Estimates from a network trained on simulations for known or invented materials (not calculations):

Calculations on gallium-site iron in Ga2O3 (gallium oxide) (R-3c) with ML-r²SCAN (remark: further charges may be stable) yield a (0/1-) acceptor level above the valence band of 4.12 eV.
With ML-r²SCAN+rVV10, we obtain for the (010) surface of Cu2SiSe2S (Cmc21) an ionization energy of 5.14 eV.
With ML-r²SCAN with HSE06's shift, we obtain for amorphous Sb43Al42Mg15 oxide (remark: a learned potential made the glass; this method failed a lab check) a predicted Tauc optical gap of 3.46 eV.
Calculations on Fe3Sb2O4I4 (Cmce) with ML-r²SCAN+U+rVV10 yield an electron band mass of 2.22 m_e.
Calculations on rhombohedral GeSb2Te4(0001) grown on trigonal TiS2(0001) with ML-r²SCAN+rVV10 (remark: this method failed a lab check) yield an interface separation energy of 0.32 J m⁻².
With ML-r²SCAN+rVV10 with HSE06 band edges, we obtain for monolayer Bi2Te3 on VSe2 (remark: this method failed a lab check) a φ_Bn of 0.03 eV.
With ML-r²SCAN+rVV10, we obtain for Al2O3–Nb2O5–La2O3 glass (38 mol% Al2O3, 35 mol% Nb2O5, 27 mol% La2O3) (remark: a learned potential made the glass) a material density of 4.78 g/cm³.
Calculations on the bcc Ta(110)/cubic CrN(100) contact with ML-r²SCAN+rVV10 with HSE06 band edges (remark: this method failed a lab check) yield a φ_Bn of 0.34 eV.